At the ML-r²SCAN level, VCrWAl (F-43m) shows an interband ε_2 at 1 eV of 42.
According to ML-r²SCAN, MnIn12Cu2Sn3Au6 (Pm) has an interband ε_2 at 1 eV of 63.
According to ML-r²SCAN, Mg2CoIrAs2 (Ibam) has an interband ε_2 at 1 eV of 17.
According to ML-r²SCAN, Ca4NiAg (P4/mmm) has an interband ε_2 at 1 eV of 32.
According to ML-r²SCAN, Hf6VSb2 (I4/mcm) has an interband ε_2 at 1 eV of 36.
According to ML-r²SCAN, SrIrP (P213) has an interband ε_2 at 1 eV of 21.
According to ML-r²SCAN, Ba2In3V4Ag (P-4m2) has an interband ε_2 at 1 eV of 26.
At the ML-r²SCAN level, Ag12Au3Ga (P4/mmm) shows an interband ε_2 at 1 eV of 22.